Machine-learning estimates, not calculations

Compound  Symmetry  System  Functional  Migration barrier [eV]
θ-aluminium oxide  C2/m  vacancy-assisted diffusion of substitutional iron on aluminum sites, doubly negative  surrogate r2SCAN meta-GGA  2.77